Neural-network predictions for known or invented materials:

IH4LiMnP2O7·3H2O in Cc by ML-r²SCAN+U (remark: without LO-TO splitting) -> highest-frequency Γ mode without LO–TO splitting 3731 cm^-1
triclinic KLiCuSi4O10 in P-1, no. 2 by ML-r²SCAN (remark: without LO-TO splitting) -> highest-frequency Γ mode without LO–TO splitting 1159 cm^-1
trigonal Cs4BaSr3As4O12 in P3, no. 143 by ML-r²SCAN (remark: without LO-TO splitting) -> highest-frequency Γ mode without LO–TO splitting 780 cm^-1
hexagonal NaAgIn2O4 in P63/mmc, no. 194 by ML-r²SCAN (remark: without LO-TO splitting) -> highest-frequency Γ mode without LO–TO splitting 623 cm^-1
cubic Ba4LiAsP14 in F-43m, no. 216 by ML-r²SCAN (remark: without LO-TO splitting) -> highest-frequency Γ mode without LO–TO splitting 479 cm^-1
tetragonal CoMgAlO4 in P4122, no. 91 by ML-r²SCAN+U (remark: without LO-TO splitting) -> highest-frequency Γ mode without LO–TO splitting 760 cm^-1
rhombohedral RaCaO2 in R-3m, no. 166 by ML-r²SCAN (remark: without LO-TO splitting) -> highest-frequency Γ mode without LO–TO splitting 417 cm^-1
TlCrW2O7 in P21/c by ML-r²SCAN+U (remark: without LO-TO splitting) -> highest-frequency Γ mode without LO–TO splitting 894 cm^-1